tetragonal Ba4Sm2Sn2TeO8 (space group I4/mmm, No. 139)
functional: ML-r2SCAN
lateral contraction ratio ν: 0.29

tetragonal LaOF (space group P4/nmm, No. 129), Mg incorporated on the La sublattice
functional: ML-r2SCAN, against HSE06's band edges
trap depth of the deepest defect level, relative to the nearest band edge: 1.4 eV

orthorhombic AgW2O5(AsO4) (space group P212121, No. 19)
functional: ML-r2SCAN
atomization energy per atom with SOC: 5.4 eV/atom

trigonal Hf8PbN10O18 (space group P3, No. 143)
functional: ML-r2SCAN shifted to the HSE06 gap
double refraction at long wavelengths: 0.07